ML-r²SCAN with HSE06's shift predicts that amorphous 53.9Al2O3-20B2O3-26.1ZnO (mol%) (remark: a learned potential made the glass; this method failed a lab check) has a predicted Tauc gap energy ET of 5.0 eV.
ML-r²SCAN with HSE06's shift gives amorphous Si58Fe42 oxynitride with 89% N (remark: a learned potential made the glass; this method failed a lab check) a predicted Tauc gap energy ET of 3.4 eV.
ML-r²SCAN with HSE06's shift predicts that a-Ta0.85Al0.15O0.94N0.94 (remark: a learned potential made the glass; this method failed a lab check) has a predicted Tauc gap energy ET of 3.2 eV.
ML-r²SCAN with HSE06's shift gives amorphous 81ZrO2-17.3Al2O3-1.8P2O5 (mol%) (remark: a learned potential made the glass; this method failed a lab check) a predicted Tauc gap energy ET of 5.3 eV.